# Properties predicted by machine learning for possibly hypothetical materials

formula & symmetry & theory & result \\
\hline
Li2NiTe2 & R-3m & ML-HSE06+D3 & saturation magnetization 0.001 T \\
Y₈MnGa₂Cu₂Te₉ & I4/mmm & ML-r2SCAN & interband ε2 at 0.5 eV 17.0 \\
Ca-Y-Ag compound CaY₃Ag₄ & P4/mmm & ML-r2SCAN & optical reflectivity R at 633 nm 53.6 % \\
Mg3CdO4 & Pmn21 & ML-r2SCAN+rVV10 and HSE06 & real part of the refractive index 1.77 \\
Sr-Ir compound Sr₆Ir₅ & Immm & ML-r2SCAN & Poisson's ratio ν 0.313 \\
C₁₀H₁₄Br₂Mo & P1̄ & ML-r2SCAN+SOC & VB spin splitting 0.00 meV \\
Ni₂Nb₂O₇ (nickel niobium oxide) & P1̄ & ML-r2SCAN & ε0 − ε∞ 10.3 \\
VTe2 & P-3m1 & ML-r2SCAN+rVV10 & electrical resistivity times electron mean free path (ρ·λ) for transport along the best axis 27.4 ×10⁻¹⁶ Ω m² \\